Surrogate-model predictions for materials that may not exist (not simulated directly)

| Compound | Symmetry | Functional | Rigidity modulus [GPa] |
|---|---|---|---|
| Ni2AuSi | P21, #4 | ML-r2SCAN | 45.5 |